Learned estimates of DFT results for known or invented materials (not simulated directly).

[ML-r2SCAN+rVV10] Hf3P4 (space group P4/mmm), (212) surface: workfunction = 4.59 eV
[ML-r2SCAN+rVV10] tetragonal Cr3 Ir2 (space group I4/mmm), (101) surface: workfunction = 4.25 eV
[ML-r2SCAN+rVV10 with HSE06 band edges] TeO2 (101) (P41212) covered by SrSn (001) (Cmcm), lattice match 2 (remark: this method failed a lab check): Ec − EF at the interface = 1.04 eV
[ML-r2SCAN] tetragonal Fe3 V2 (space group I4/mmm): bulk resistivity at room temperature = 19.4 μΩ-cm
[ML-HSE06] byströmite (MgSb2O6), chromium incorporated on the magnesium sublattice (Cr_Mg) (remark: further charges may be stable): (0/1−) level relative to the valence band maximum = 3.81 eV
[ML-r2SCAN] LuN (space group Fm-3m) (remark: without LO-TO splitting): highest Γ-point phonon frequency = 198 cm-1
[ML-r2SCAN] tetragonal F4 Sc1 Zn5 (space group P4/mmm): ωp = 4.90 eV
[ML-r2SCAN+rVV10 with HSE06 band edges] monolayer SnSe on Cu(111) (remark: this method failed a lab check): Ec − EF at the interface = 0.71 eV
[ML-HSE06] Mg6Be2Zn3CdTe12 (space group P-1): electronic dielectric constant = 5.99
[ML-r2SCAN+rVV10 with HSE06 band edges] InGaP2 (001) (P-4m2) [zincblende (100)]/InGaO3 (11-20) (P63/mmc) heterostructure: valence band offset (InGaP2 relative to InGaO3) = 2.38 eV
[ML-r2SCAN+U] triclinic C12H24Ca2N6NiO24 (space group P-1), temperature: 300 K: monoisotopic lattice thermal conductivity = 1.40 W/(m K)
[ML-r2SCAN] Y2SnH2 (space group P-3m1): bulk modulus K = 71 GPa
[ML-HSE06] monoclinic Cl4 Nb1 O2 W1 (space group Cm): estimated electronic band gap = 1.30 eV
[ML-r2SCAN] rhombohedral Au3 Pd6 Sc1 (space group R-3m), (0001) surface: OH adsorption energy using the regularized-restored SCAN (r²SCAN) functional = 0.72 eV
[ML-HSE06] rhombohedral Ba3 O9 W2 (space group R-3c), calcium incorporated on the tungsten sublattice (Ca_W) (remark: further charges may be stable): (1+/0) level relative to the valence band maximum = 1.48 eV
[ML-r2SCAN] ScZrTiB6 (space group P6mm): G = 235 GPa
[ML-HSE06] orthorhombic Ag1 Hf1 K1 S3 (space group Amm2): estimated electronic band gap = 1.82 eV
[ML-r2SCAN+rVV10] film of PdGe (101) (Pnma) on Mg2Sn (111) (Fm-3m) (remark: this method failed a lab check): work of separation (WoS) = 1.48 J m⁻²
[ML-r2SCAN+rVV10] film of Hf5Ge3 (10-10) (P63/mcm) on Pt6Si5 (001) (P21/m) (remark: this method failed a lab check): work of separation (WoS) = 4.20 J m⁻²
[ML-r2SCAN+rVV10] monoclinic C13H8ClCuN5O (space group P21/m): E_form = 0.00 eV per atom
[ML-HSE06+SOC] In0.1875Al0.8125As0.4375Sb0.5625/GaAs0.25Sb0.75 on InAs(001) (remark: this method failed a lab check): valence band offset (In0.1875Al0.8125As0.4375Sb0.5625 relative to GaAs0.25Sb0.75) = -0.50 eV
[ML-r2SCAN+rVV10] cubic C1 Ho3 Tl1 (space group Pm-3m), (221) surface: workfunction = 3.00 eV
[ML-r2SCAN] orthorhombic O4 Sr1 Zn3 (space group Pmn21), strontium–zinc anti-site defect pair, charge: 0: total energy change on exchanging the positions of two nearby atoms = 1.26 eV
[ML-r2SCAN] monoclinic Cu4 Ni5 Pt4 (space group C2/m): bulk resistivity at room temperature = 9.2 μΩ-cm